ML estimates for known or invented materials (not simulated directly)

| Compound | Space group | Case | Method | Surface energy σ [J/m2] |
|---|---|---|---|---|
| BaCaAu2Si2 | #58 | (010) face | ML-r2SCAN+rVV10 | 1.1 |
| BaRh2Cu | #160 | (01-18) face | ML-DFT-r2SCAN | 1.1 |
| Nd2DyY9Si9Ni6Ru3 | #139 | (101) face | ML-DFT-r2SCAN | 1.5 |
| Ho8AuB7O24 | P-1 | (1-10) surface | ML-DFT-r2SCAN | 1.0 |
| InCuNi2 | #63 | (021) face | ML-DFT-r2SCAN | 1.5 |
| CsBa3Ca7Al9N16 | #1 | (3-10) face | ML-DFT-r2SCAN | 1.0 |
| NaIn3P2Te2 | #115 | (001) face | ML-r2SCAN+rVV10 | 0.4 |
| Ba2BiN2 | R-3m | (0001) surface | ML-DFT-r2SCAN | 0.3 |